{"compound": "monolayer SnS2 on AuAl2(111)", "method": "ML-r2SCAN+rVV10 with HSE06 band edges", "remark": "this method failed a lab check", "electron barrier [eV]": 0.35}
{"compound": "Sc(10-10)/1L-GaTe junction", "method": "ML-r2SCAN+rVV10 with HSE06 band edges", "remark": "this method failed a lab check", "electron barrier [eV]": 1.24}
{"compound": "NbSe2/1L-MoSi2N4 junction", "method": "ML-r2SCAN+rVV10 with HSE06 band edges", "remark": "this method failed a lab check", "electron barrier [eV]": 1.90}
{"compound": "Ni(100)/1L-MoS2 junction", "method": "ML-r2SCAN+rVV10 with HSE06 band edges", "remark": "this method failed a lab check", "electron barrier [eV]": 0.82}